Properties predicted by machine learning (not simulated directly).

antifluorite Mg2Si(110)/rhombohedral AlF3(0001) interface
functional: ML-r2SCAN+rVV10 with HSE06 band edges
valence band offset of Mg2Si with respect to AlF3: 7.0 eV

tetragonal Cu2HgGeS4(001)/cubic NaBr(100) interface
functional: ML-r2SCAN+rVV10 with HSE06 band edges
valence band offset of Cu2HgGeS4 with respect to NaBr: 1.9 eV

R-3m Ba2NF(10-14) on Cmce LaOS(201)
functional: ML-r2SCAN+rVV10 with HSE06 band edges
valence band offset of Ba2NF with respect to LaOS: 0.5 eV

cubic ZnAl2O4(110)/tetragonal AgAlSe2(110) interface
functional: ML-r2SCAN+rVV10 with HSE06 band edges
valence band offset of ZnAl2O4 with respect to AgAlSe2: -2.4 eV

Pnma GeSe(001) on Cmc21 Mg2PN3(100)
functional: ML-r2SCAN+rVV10 with HSE06 band edges
valence band offset of GeSe with respect to Mg2PN3: 0.9 eV

P42/mmc PtS(001) on Fd-3m Si(111)
functional: ML-r2SCAN+rVV10 with HSE06 band edges
valence band offset of PtS with respect to Si: -0.2 eV

R-3 MgTiO3(01-12) on Immm CsS(101)
functional: ML-r2SCAN+rVV10 with HSE06 band edges
valence band offset of MgTiO3 with respect to CsS: -2.2 eV

trigonal CaMg2As2(0001)/cubic PbSe(100) interface
functional: ML-r2SCAN+rVV10 with HSE06 band edges
valence band offset of CaMg2As2 with respect to PbSe: 0.1 eV

monoclinic SrBi2O4(100)/rhombohedral RbLuS2(0001) interface
functional: ML-r2SCAN+rVV10 with HSE06 band edges
valence band offset of SrBi2O4 with respect to RbLuS2: -2.0 eV

orthorhombic Sr2Nb2O7(010)/half-Heusler VFeSb(110) interface
functional: ML-r2SCAN+rVV10 with HSE06 band edges
valence band offset of Sr2Nb2O7 with respect to VFeSb: -3.4 eV

cubic CdSe(110)/trigonal CaMg2N2(10-11) interface
functional: ML-r2SCAN+rVV10 with HSE06 band edges
valence band offset of CdSe with respect to CaMg2N2: -0.7 eV

Pm-3m RbAu(110) on Pm-3m Mg3NF3(100)
functional: ML-r2SCAN+rVV10 with HSE06 band edges
valence band offset of RbAu with respect to Mg3NF3: 2.4 eV

orthorhombic BaPbO3(121)/monoclinic ZrS3(001) interface, fit 2
functional: ML-r2SCAN+rVV10 with HSE06 band edges
valence band offset of BaPbO3 with respect to ZrS3: -0.2 eV

orthorhombic BaTiO3(010)/tetragonal HgCdTe2(100) [zincblende (110)] interface, fit 2
functional: ML-r2SCAN+rVV10 with HSE06 band edges
valence band offset of BaTiO3 with respect to HgCdTe2: -2.5 eV

trigonal SnS2(0001)/hexagonal Si3N4(10-10) interface
functional: ML-r2SCAN+rVV10 with HSE06 band edges
valence band offset of SnS2 with respect to Si3N4: -0.5 eV

Pm-3m Na3OCl(100) on I-4 Cu2ZnSnS4(100)
functional: ML-r2SCAN+rVV10 with HSE06 band edges
valence band offset of Na3OCl with respect to Cu2ZnSnS4: -1.2 eV